Estimates for ideal, clean interfaces

Within ML-estimated r2SCAN+rVV10, a film of hexagonal MnAs(10-10) on hexagonal LaGa2(10-12) is found to have a work of separation of 1.7 J/m^2.
Within ML-estimated r2SCAN+rVV10, Os(0001)/PtSi(210) (remark: this method has passed no lab check, and failed one on pairs that react) is found to have a work of separation of 3.67 J/m^2.
I4/mmm MoSi2(001) on Pnma Sr3SiO(010) was studied in ML-estimated r2SCAN+rVV10 (remark: this method failed a lab check: work of separation), where its work of separation equals 1.81 J/m^2.
a film of L12 VRh3(100) on tetragonal CuGaSe2(110) was studied in ML-estimated r2SCAN+rVV10 (remark: this method failed a lab check: work of separation), where its work of separation equals 2.54 J/m^2.
Within ML-estimated r2SCAN+rVV10, a film of fcc Pd(111) on cubic In2O3(100) (remark: this method failed a lab check: work of separation) is found to have a work of separation of 1.75 J/m^2.
Within ML-estimated r2SCAN+rVV10, a film of hexagonal NiAs(10-10) on cubic NiAl(111) is found to have a work of separation of 2.52 J/m^2.
Within ML-estimated r2SCAN+rVV10, a film of B2 TiRe(100) on tetragonal Zr3GeO8(001) (remark: this method failed a lab check: work of separation) is found to have a work of separation of 2.87 J/m^2.
a film of rhombohedral LaCuO3(11-20) on bcc Nb(110) was studied in ML-estimated r2SCAN+rVV10, where its work of separation equals 5.93 J/m^2.
Within ML-estimated r2SCAN+rVV10, P21/m Pt6Si5(001) on F-43m ZnTe(100) (remark: this method failed a lab check: work of separation) is found to have a work of separation of 1.28 J/m^2.
Within ML-estimated r2SCAN+rVV10, a film of bcc Mo(110) on stannite Cu2CdGeTe4(001) (remark: this method failed a lab check: work of separation) is found to have a work of separation of 2.55 J/m^2.
a film of fcc Pd(110) on tetragonal TaAs(101) was studied in ML-estimated r2SCAN+rVV10, where its work of separation equals 3.52 J/m^2.
Pnma SrSnO3(010) on P42/nmc ZrO2(001) was studied in ML-estimated r2SCAN+rVV10, where its work of separation equals 1.66 J/m^2.